Task: estimate the ML-DFT (r2SCAN) result for monoclinic Sr2ScMnSn2 (space group Cm, no. 8).
Answer: cohesive energy 3.4 eV/atom

Q: What does ML-DFT (r2SCAN) give for orthorhombic Sc6PdAg5 (space group Cmmm, no. 65)?
A: The cohesive energy is 3.9 eV/atom.

Q: What does ML-DFT (r2SCAN) give for tetragonal RhIn2Cu5 (space group I4/mmm, no. 139)?
A: The cohesive energy is 3.8 eV/atom.

Task: estimate the ML-DFT (r2SCAN) result for tetragonal YMnRhC2 (space group I-4m2, no. 119).
Answer: cohesive energy 5.8 eV/atom

Q: What does ML-r2SCAN+rVV10 give for monoclinic Rh4GeBiP2 (space group Pm, no. 6)?
A: The cohesive energy is 5.2 eV/atom.

Task: estimate the ML-r2SCAN+rVV10 result for rhombohedral Y8GeN8F2 (space group R-3m, no. 166).
Answer: cohesive energy 6.4 eV/atom

Task: estimate the ML-DFT (r2SCAN) result for hexagonal TiCoC (space group P-62m, no. 189).
Answer: cohesive energy 6.1 eV/atom

Q: What does ML-DFT (r2SCAN) give for rhombohedral Sc4Rh3Sn (space group R-3m, no. 166)?
A: The cohesive energy is 5.4 eV/atom.

Task: estimate the ML-DFT (r2SCAN) result for triclinic In8W(PF6)7F6 (space group P-1, no. 2).
Answer: cohesive energy 4.1 eV/atom

Q: What does ML-DFT (r2SCAN) give for tetragonal cobalt tetraphosphide (space group P4/mmm, no. 123)?
A: The cohesive energy is 3.9 eV/atom.

Task: estimate the ML-r2SCAN+rVV10 result for hexagonal Hf8Al4GeTe5 (space group P-6, no. 174).
Answer: cohesive energy 5.4 eV/atom

Task: estimate the ML-DFT (r2SCAN) result for monoclinic Sc5TeSe5 (space group Cm, no. 8).
Answer: cohesive energy 5.0 eV/atom